Machine-learning estimates, not calculations

According to estimated hybrid DFT (HSE06), the complex formed by an iron atom occupying a gallium lattice site and a bromine atom occupying a nitrogen lattice site in wurtzite GaN (space group P6<sub>3</sub>mc) (remark: shallow levels aren't counted) has a double donor level (2+/+) above E<sub>v</sub> of 1.28 eV.
At the ML-predicted hybrid DFT (HSE06) level, the complex formed by a titanium atom occupying a hafnium lattice site and a tantalum atom occupying a hafnium lattice site in monoclinic HfO<sub>2</sub> (space group P2<sub>1</sub>/c) (remark: shallow levels aren't counted) shows a triple acceptor level (2-/3-) above E<sub>v</sub> of 5.63 eV.
According to surrogate hybrid DFT (HSE06), the complex formed by a fluorine atom occupying a carbon lattice site and a silver atom occupying a carbon lattice site in 4H-SiC (space group P6<sub>3</sub>mc) (remark: shallow levels aren't counted) has a donor level (+/0) above E<sub>v</sub> of 1.24 eV.
According to estimated hybrid DFT (HSE06), W on Ga's site next to interstitial Co in beta-Ga2O3 (space group C2/m) (remark: shallow levels aren't counted) has a transition level (4+/3+) above E<sub>v</sub> of 1.85 eV.
According to ML-estimated hybrid DFT (HSE06), interstitial Cu next to interstitial Na in alpha-quartz SiO2 (space group P3221) (remark: shallow levels aren't counted) has a triple donor level (3+/2+) above E<sub>v</sub> of 0.91 eV.
At the ML-estimated hybrid DFT (HSE06) level, Ca on In's site next to Sb on Zn's site in InGaZnO4 (space group P2/m) (an ordered alloy) (remark: shallow levels aren't counted) shows a donor level (+/0) above E<sub>v</sub> of 2.4 eV.
According to estimated hybrid DFT (HSE06), the complex formed by a rhenium atom occupying a zirconium lattice site and an aluminum atom occupying a hafnium lattice site in monoclinic HfZrO<sub>4</sub> (space group Pc) (ordered alloy structure) (remark: shallow levels aren't counted) has a double acceptor level (-/2-) above E<sub>v</sub> of 4.68 eV.
According to ML-hybrid DFT (HSE06), F on O's site next to Nb on Al's site in alpha-Al2O3 (space group R-3c) (remark: shallow levels aren't counted) has an acceptor level (0/-) above E<sub>v</sub> of 6.81 eV.
According to ML-estimated hybrid DFT (HSE06), the complex formed by carbon at an interstitial site and a single vacancy in diamond cubic Si (space group Fd-3m) (remark: shallow levels aren't counted) has an acceptor level (0/-) above E<sub>v</sub> of 0.93 eV.